Approximate values: calculated results with some random noise added.

For reference, the approximate DFT (r2SCAN) interfacial segregation energy relative to bulk GaN for Se in place of N at the interface of AlN on GaN(0001) (2.85×10¹⁴ per cm²) is about -0.05 eV.
With approximate hybrid DFT (HSE06), the peak energy of the highest guest-atom jump for Al migration by the vacancy mechanism in ZrO2 (P21/c, monoclinic, on Zr's site, paired with a vacancy of Zr, charge -5) (remark: The guest and the vacancy have formal charges of one sign, so they may repel, and be kept together only by the definition) is 1.4 eV.
Approximate hybrid DFT (HSE06) predicts the acceptor level (0/-) below E_c for Si_Ga-V_Ga in GaAs to be 1.3 eV.
In approximate DFT (r2SCAN), the metastable donor level (+/0) above E_v associated with S_As-V_As in GaAs (remark: the host may rearrange around S_As–v_As(0); S_As–v_As can rearrange into a lower defect) is about 0.98 eV.
The approximate hybrid DFT (HSE06) three-dimensional migration energy for diffusion of yttrium-site beryllium via yttrium vacancies in bixbyite Y2O3 (q=-4) (remark: The guest and the vacancy have formal charges of one sign, so they may repel, and be kept together only by the definition) is about 2.37 eV.
Entry for C_O-Lu_Hf in monoclinic HfO2 (P2_1/c): approximate DFT (r2SCAN) binding energy (positive if bound) for C_O^3+ + Lu_Hf^- ⇌ (C_O-Lu_Hf)^2+ = about 0.55 eV.
Note on Sr on La's site next to Sr on La's site in rhombohedral LaAlO3 (R-3c): binding energy (positive if bound) for Fermi level at the conduction band minimum with approximate hybrid DFT (HSE06) is -0.2 eV.
The approximate PBE0 result for the binding energy (positive if bound) for La_Hf^0 + V_O^2+ ⇌ (La_Hf-V_O)^2+ of La_Hf-V_O in ferroelectric orthorhombic HfO2 is 0.87 eV.
Method: approximate DFT (r2SCAN); property: migration barrier within the (0 0 1) plane; structure: Sb migration by the interstitial mechanism in ZnO (P63mc, wurtzite, charge +3) (remark: In r2SCAN a form with the displaced host atom further from the guest, or the host further rearranged, lies up to 0.3 eV below the lowest compact form); value: about 1.15 eV.
Checked the approximate PBE0 triple acceptor level (2-/3-) above E_v for Sb on Ge's site next to a vacancy of Ge in rutile GeO2 (P42/mnm) and got 2.5 eV.
The value we adopt for the approximate DFT (r2SCAN) interfacial segregation energy relative to bulk Si0.75Ge0.25 of Si0.75Ge0.25 on (001) Si with Be substitution for either Ge or Si at the interface (at a coverage of 1.69 × 10¹⁴ atoms cm⁻²) (remark: the alloy is an ordered stand-in) is about 0.07 eV.
If approximate r2SCAN (VASP, relaxed, k points: 4) is used for P substituting for Ge in plane 3 (site 4, 2 Ge and 2 Si neighbors) at the a-Ti0.50(Si,Ge)0.50/Si0.5Ge0.5 interface, sample 1, the resulting electron Schottky barrier shift Δφ_Bn is -0.5 eV.
For a system consisting of S migration by the interstitial mechanism in SnO2 (P42/mnm, rutile, charge +2), the approximate DFT (r2SCAN) migration energy along [0 0 1] is 0.87 eV.
We report the approximate r2SCAN+rVV10 with HSE06 band edges conduction-band edge of the film above that of the substrate for an orthorhombic Cu2ZnSiS4(110)/tetragonal NiF2(100) stack as -0.36 eV.
According to approximate hybrid DFT (HSE06), the partition energy E_part (in In0.5Al0.5As − in InP) for Ga in place of Al or In at the interface of In0.5Al0.5As on InP(001) (1.43×10¹⁴ per cm²) equals about -0.05 eV.
For reference, the approximate PBE0 binding energy (positive if bound) for Ti_Hf^0 + H_i^+ ⇌ (Ti_Hf-H_i)^+ for Ti_Hf-H_i in monoclinic HfO2 is 0.63 eV.
Within the approximate DFT (r2SCAN) approximation, the solute segregation energy ΔE_seg referenced to a bulk-like site in Si for Si0.5Ge0.5 on (001) Si with As substitution for either Ge or Si at the interface (at a coverage of 1.69 × 10¹⁴ atoms cm⁻²) (remark: the alloy is an ordered stand-in) takes the value -0.01 eV.
Entry for Fdd2 Y3Ge5(001) on Pnma LaYO3(100) (remark: this method failed a lab check: a barrier's change between two metals on one substrate): approximate r2SCAN+rVV10 with HSE06 band edges Φ_Bp = about 3.78 eV.
